{"compound": "Zr4CuSi3", "space_group": "P21/c", "method": "ML-DFT-r2SCAN", "predicted band gap [eV]": 0.00}